Estimated by a model fitted to DFT

{"formula": "β-Ga2O3", "case": "Be on Ga's site next to interstitial N", "xc": "estimated HSE06", "reaction energy gain for Be_Ga(-1) + N_i(0) → Be_Ga–N_i(-1) [eV]": 0.46}
{"formula": "InGaZnO4", "sg": "P2/m", "case": "nearest-neighbour configuration of the Cr interstitial and a single Hf atom replacing In, an ordered alloy", "xc": "ML-estimated HSE06", "neutral binding energy [eV]": 0.21}
{"formula": "zinc-blende GaAs", "case": "Al occupying one Ga site in the first coordination shell of interstitial Li", "xc": "ML-estimated HSE06", "pair binding energy for a Fermi level at the conduction band's bottom [eV]": -0.06}
{"formula": "diamond", "case": "Co_i-H_i pair", "xc": "ML-HSE06", "binding energy (Fermi level at the conduction band's bottom) [eV]": 1.15}
{"formula": "wurtzite GaN", "case": "Be_Ga-Ga_i complex", "xc": "ML-HSE06", "defect-pair binding energy for Be_Ga(-1) + Ga_i(+3) → Be_Ga–Ga_i(+2) [eV]": 4.18}
{"formula": "HfO2", "sg": "Pca21", "case": "complex of a missing hafnium atom and a beryllium interstitial", "xc": "surrogate HSE06", "binding energy associated with v_Hf(-4) + Be_i(+2) → v_Hf–Be_i(-2) [eV]": 3.9}
{"formula": "silicon", "case": "Pd on the Si sublattice and the Ge_Si substitutional defect side by side", "xc": "ML-predicted HSE06", "stabilization energy of the pair in Ge_Si(0) + Pd_Si(+1) → Ge_Si–Pd_Si(+1) [eV]": 0.07}
{"formula": "zinc-blende InP", "case": "B on In's site next to N on P's site", "xc": "ML-estimated HSE06", "binding energy (Fermi level at the valence band's top) [eV]": -0.3}